Estimates for ideal, clean interfaces

With ML-estimated r2SCAN+rVV10, we obtain for Ru(0001) covered by Zr₅Si₃(101̄0) a work of separation of 4.8 J/m².
Calculations on the Cd(0001)/α-silicon nitride-structured Si₃N₄(101̄0) interface with ML-estimated r2SCAN+rVV10 (remark: this method failed its lab check) yield a work of separation of 1.1 J/m².
Calculations on NiF₂(110) covered by TaC(100) with ML-estimated r2SCAN+rVV10 (remark: this method failed a lab check: work of separation) yield a work of separation of 1.4 J/m².
With ML-estimated r2SCAN+rVV10, we obtain for SrCaSi(001) covered by AlGaN₂(010) [wurtzite (10-10)] a work of separation of 1.5 J/m².
Calculations on MgAg(111) covered by HoTl(111) with ML-estimated r2SCAN+rVV10 yield a work of separation of 2 J/m².
With ML-estimated r2SCAN+rVV10, we obtain for IrO₂(110) covered by Be(101̄1) a work of separation of 3.6 J/m².
Calculations on AuZn(100) covered by CoSi(100) with ML-estimated r2SCAN+rVV10 yield a work of separation of 3 J/m².
Calculations on InSb(100) covered by MgO(100) with ML-estimated r2SCAN+rVV10 yield a work of separation of 0.4 J/m².
Calculations on Cu₃Au(111) covered by Cs(100) with ML-estimated r2SCAN+rVV10 yield a work of separation of 1.2 J/m².
With ML-estimated r2SCAN+rVV10, we obtain for V₆Si₅(011) covered by Ir(110) a work of separation of 5.5 J/m².
Calculations on HoRh(111) covered by TiO(201̄) with ML-estimated r2SCAN+rVV10 yield a work of separation of 2.9 J/m².
With ML-estimated r2SCAN+rVV10, we obtain for Mo₂N(100) covered by MgAu(110) a work of separation of 2.3 J/m².
Calculations on Pm-3m TiRe(100) on P4/mmm FePt(101) with ML-estimated r2SCAN+rVV10 yield a work of separation of 4.4 J/m².
Calculations on Fm-3m Ac(100) on P6422 TaSi2(0001) with ML-estimated r2SCAN+rVV10 yield a work of separation of 2.6 J/m².
Calculations on Cmcm Y3Ge4(001) on Pmc21 InGaN2(010) [wurtzite (10-10)] with ML-estimated r2SCAN+rVV10 (remark: this method failed a lab check: work of separation) yield a work of separation of 2.8 J/m².
With ML-estimated r2SCAN+rVV10, we obtain for Mg(101̄0) covered by YB₁₂(111) a work of separation of 3.9 J/m².